ML estimates for known or invented materials (not calculations).

Within ML-r²SCAN, quasi-harmonic to first order, rhombohedral Sc2TiRe3 (R-3m) is found to have a mean linear thermal expansion coefficient at room temperature from r2SCAN of 5.8 ppm/°C.
the Cu(100)/1L GeS contact was studied in ML-r²SCAN+rVV10 with HSE06 band edges (remark: this method failed a lab check), where its n-type SBH equals 0.87 eV.
Within ML-HSE, rhombohedral Al3VO6 (R3) is found to have an estimated band gap Eg of 3.26 eV.
trigonal BiLaMoO6 (P-31c) was studied in ML-r²SCAN, where its estimated band gap Eg equals 1.34 eV.
Within ML-r²SCAN, the (100) surface plane of orthorhombic YRuBe2B2 (Pbam) is found to have an electron work function of 3.64 eV.
Within ML-r²SCAN, orthorhombic Hf2ZrO6 (Pna2_1) is found to have a bulk modulus B0 of 204 GPa.
The (011) surface plane of monoclinic SrNiCu2F8 (P2/m) (from the bulk band edges) was studied in ML-HSE, where its ionization potential equals 8.42 eV.
tetragonal Zr10IrSb5 (I422) was studied in ML-r²SCAN, where its bulk modulus B0 equals 124 GPa.
The (211) surface of Li2Pt3B (P4332) was studied in ML-r²SCAN, where its surface energy equals 1.46 J m-2.
crystalline MoAuC2 on amorphous Al2O3 was studied in ML-r²SCAN (remark: a learned potential made the glass; this method failed a lab check), where its Φm,eff equals 4.52 eV.
Within ML-RPBE, the (11-20) surface of YTiRh2H12 (R-3m) is found to have a RPBE-calculated adsorption energy E_ads for CO of -0.48 eV.
Within ML-r²SCAN, rhombohedral Ca2ZrScAl3In9 (R3) is found to have a shear modulus G of 30.2 GPa.
malayaite (CaSnSiO5) was studied in ML-r²SCAN, where its shear modulus G equals 57 GPa.
Within ML-r²SCAN, the (010) surface plane of orthorhombic AgSiTe6 (Cmce) is found to have an electron work function of 4.86 eV.
triclinic N38H38O4 (P-1) was studied in ML-r²SCAN+rVV10, where its hole effective mass mh* equals 15.6 mₑ.
Within ML-r²SCAN+rVV10, HfSe2(0001) with a SiC(100) [F-43m] overlayer (remark: this method failed a lab check) is found to have a W_sep of 1.04 J m-2.
Within ML-r²SCAN, tetragonal MgTi7Al8 (I4/mmm) is found to have an estimated band gap Eg of 0.00 eV.
the Ga0.0625In0.9375As/GaSb0.5As0.5 interface grown on InP(001) was studied in ML-HSE06+SOC (remark: this method failed a lab check), where its conduction band lineup (GaAs0.5Sb0.5 measured from In0.9375Ga0.0625As) equals 0.64 eV.
The (01-15) surface plane of rhombohedral Mn2Co2Ga (R-3m) was studied in ML-BEEF-vdW, on RPBE's structures, where its adsorption energy ΔE_H calculated with the BEEF-vdW functional equals -0.62 eV.
orthorhombic Zn2BeSe3 (Cmc2_1) was studied in ML-r²SCAN, where its shear modulus G equals 36.6 GPa.
Within ML-r²SCAN+rVV10, rhombohedral ZnC2Se2O6F6 (R-3) (remark: without LO-TO splitting) is found to have a highest optical phonon frequency at Γ of 1178 1/cm.
Within ML-r²SCAN, orthorhombic Mg2Sc5Ni2Rh (C222_1) is found to have a bulk modulus B0 of 77 GPa.
monoclinic Hf9Ti4Be2Si14 (C2/m) was studied in ML-r²SCAN, where its shear modulus G equals 106 GPa.
AlVO3 (P-1) was studied in ML-r²SCAN+U, where its shear modulus G equals 114 GPa.
Within ML-r²SCAN+rVV10, La(111) bonded to NaF(001) (remark: this method failed a lab check) is found to have a W_sep of 0.45 J m-2.
The (010) surface plane of monoclinic Sr2BiNbO6 (P2_1/c) (from the bulk band edges) was studied in ML-r²SCAN, where its ionization potential equals 5.31 eV.
amorphous Si–Hf–Ge–O (24.3 at.% Si, 6.7 at.% Hf, 2.3 at.% Ge and 66.7 at.% O) was studied in ML-r²SCAN with HSE06's shift (remark: a learned potential made the glass; this method failed a lab check), where its estimated Tauc gap equals 6.30 eV.
I4/m Nb5Se4(110) on Fm-3m LiF(100) was studied in ML-r²SCAN+rVV10 with HSE06 band edges (remark: this method failed a lab check), where its n-type SBH equals 5.10 eV.
orthorhombic AlVO(BO3) (Pnma) (300 K) was studied in ML-r²SCAN+U, where its monoisotopic lattice thermal conductivity equals 18.7 W/(m·K).
Within ML-r²SCAN+rVV10, amorphous B–Bi–O–N (30.1 at.% B, 15.5 at.% Bi, 26.1 at.% O and 28.3 at.% N) (remark: a learned potential made the glass) is found to have a dens. of 5.05 g/cc.
the In0.625Al0.375As0.6875Sb0.3125/Al0.4375Ga0.5625As0.125Sb0.875 interface grown on GaSb(001) was studied in ML-HSE06+SOC (remark: this method failed a lab check), where its valence band lineup (In0.625Al0.375As0.6875Sb0.3125 measured from Al0.4375Ga0.5625As0.125Sb0.875) equals -0.26 eV.
orthorhombic Nd4Cr3WN12 (Pca2_1) was studied in ML-r²SCAN, where its bulk modulus B0 equals 140 GPa.